Surrogate-model predictions

{"formula": "NiTe2(0001) (P-3m1) with a LiPd(10-10) (P-6m2) overlayer", "xc": "surrogate r2SCAN+rVV10", "W_sep [J/m²]": 1.84}
{"formula": "MoC(11-20) (P-6m2) with a TiSe(10-10) (P63/mmc) overlayer", "xc": "surrogate r2SCAN+rVV10", "W_sep [J/m²]": 2.39}